These calculated values have been blurred a little, so none is exact

{"formula": "rutile GeO2", "case": "As_Ge substitutional defect and one N atom in place of a host O atom side by side", "xc": "approximate HSE06", "energy of the +1/0 transition above the valence band top [eV]": 1.41}
{"formula": "GaAs", "sg": "F-43m", "case": "Ge migration by the vacancy mechanism, zinc-blende, on Ga's site, paired with a vacancy of Ga, charge -2", "xc": "approximate HSE06", "migration enthalpy (in all three dimensions) [eV]": 2.68}
{"formula": "baddeleyite-type HfO2", "case": "niobium substituting for hafnium", "xc": "approximate HSE06", "+1/0 thermodynamic level (from VBM) [eV]": 4.07}
{"formula": "cubic Sc2O3", "sg": "Ia-3", "case": "F on O's site next to Zr on Sc's site", "xc": "approximate HSE06", "binding energy for all-neutral constituents [eV]": 0.21}
{"formula": "CaF2", "sg": "Fm-3m", "case": "ruthenium migration by the interstitial mechanism, fluorite-type, charge +1, unpaired electrons: 3", "xc": "approximate r2SCAN", "remark": "1 of the search's elastic bands or relaxations gave no result, which could hide a lower path; r2SCAN's barrier changed by -0.36 eV from the smaller supercell to the larger, so it may not be converged in the cell's size", "diffusion barrier (in all three dimensions) [eV]": 2.85}
{"formula": "wurtzite GaN", "case": "Sn_Ga-V_Ga pair", "xc": "approximate HSE06", "energy gain upon Sn_Ga(+1) + v_Ga(-2) → Sn_Ga–v_Ga(-1) [eV]": 1.15}
{"formula": "4H-SiC", "case": "nearest-neighbour pair of S substituting for C and substitutional O on the C site", "xc": "approximate HSE06", "E(+1/0) − E_VBM [eV]": 3.21}
{"formula": "hafnon, HfSiO4", "case": "substitutional P on the Si site next to a single H interstitial", "xc": "approximate HSE06", "remark": "the host may rearrange around P_Si–H_i(-6); some electrons of P_Si–H_i(-6) may be the host's own; P_Si–H_i(-6) may not be converged; some electrons of P_Si(-5) may be the host's own; P_Si(-5) may not be converged", "binding energy evaluated at the conduction band's bottom [eV]": 0.22}